# Estimates from a network trained on simulations for known or invented materials (not calculations)

Calculations on Ba₃Tl intermetallic in P4/mmm with ML-DFT-r2SCAN yield a real part ε1 of the complex permittivity for 633 nm light of -5.4. Calculations on Hf₃NiAgIr₅ intermetallic in Pmm2 with ML-DFT-r2SCAN yield a real part ε1 of the complex permittivity for 633 nm light of 1.7. With ML-DFT-r2SCAN, we obtain for Zr₂WNi₉ intermetallic in P4/mmm a real part ε1 of the complex permittivity for 633 nm light of 9.5. Calculations on TiRuGe in Pnma with ML-DFT-r2SCAN yield a real part ε1 of the complex permittivity for 633 nm light of 6.7. With ML-DFT-r2SCAN, we obtain for Ba₂AgAl₃ intermetallic in Cm a real part ε1 of the complex permittivity for 633 nm light of 1.9. With ML-r2SCAN+rVV10, we obtain for BaBeBi2 in I4/mmm a real part ε1 of the complex permittivity for 633 nm light of 8.3. With ML-DFT-r2SCAN, we obtain for SrNbSn2Ga in Imm2 a real part ε1 of the complex permittivity for 633 nm light of 7.1. Calculations on LaLi₂Hf₃ intermetallic in Cmcm with ML-DFT-r2SCAN yield a real part ε1 of the complex permittivity for 633 nm light of -2.9. Calculations on the yttrium gold germanide YAu₆Ge₂ in P4/mmm with ML-DFT-r2SCAN yield a real part ε1 of the complex permittivity for 633 nm light of -6.5. With ML-DFT-r2SCAN, we obtain for Mg₅Cu₂SnPd intermetallic in P4/n a real part ε1 of the complex permittivity for 633 nm light of -19.1. With ML-DFT-r2SCAN, we obtain for RuNp2P4 in Fd-3m a real part ε1 of the complex permittivity for 633 nm light of 6.0. With ML-DFT-r2SCAN, we obtain for VW4Co5 in P4/mmm a real part ε1 of the complex permittivity for 633 nm light of 1.6. Calculations on Zr₂TaPd₃ intermetallic in Immm with ML-DFT-r2SCAN yield a real part ε1 of the complex permittivity for 633 nm light of -3.7. Calculations on CaLaPt2P2 in P-3m1 with ML-DFT-r2SCAN yield a real part ε1 of the complex permittivity for 633 nm light of -0.3. With ML-r2SCAN+rVV10, we obtain for Bi₄AsS₃ in Pm3̄m a real part ε1 of the complex permittivity for 633 nm light of -1.0. With ML-DFT-r2SCAN, we obtain for Ag₂Ti₄Au₅ intermetallic in C2/m a real part ε1 of the complex permittivity for 633 nm light of -1.3.